Machine-learning estimates, not calculations

{"compound": "P63/mmc Hf(10-11) on Cmcm HfSi2(021)", "method": "ML-predicted r2SCAN+rVV10", "work of separation [J/m²]": 3.7}
{"compound": "film of HgIn(01-12) on AlSb(110)", "method": "ML-predicted r2SCAN+rVV10", "remark": "this method failed a lab check: work of separation", "work of separation [J/m²]": 0.8}
{"compound": "film of Li(111) on Na3P(0001)", "method": "ML-predicted r2SCAN+rVV10", "remark": "this method failed a lab check: work of separation", "work of separation [J/m²]": 0.9}
{"compound": "Pm-3m Sc3InN(110) on Pm-3m ErMg(110)", "method": "ML-predicted r2SCAN+rVV10", "work of separation [J/m²]": 2.1}
{"compound": "Fm-3m Cs2TeBr6(100) on I4/mmm SrO2(001)", "method": "ML-predicted r2SCAN+rVV10", "work of separation [J/m²]": 0.2}
{"compound": "film of body-centered cubic W(110) on Co2FeAl(111)", "method": "ML-predicted r2SCAN+rVV10", "work of separation [J/m²]": 5.1}
{"compound": "film of hexagonal NbN(10-10) on Zr5Ge3(10-10)", "method": "ML-predicted r2SCAN+rVV10", "work of separation [J/m²]": 3.5}
{"compound": "film of CaTi2O4(010) on tetragonal GeO2(110)", "method": "ML-predicted r2SCAN+rVV10", "remark": "this method failed a lab check: work of separation", "work of separation [J/m²]": 1.9}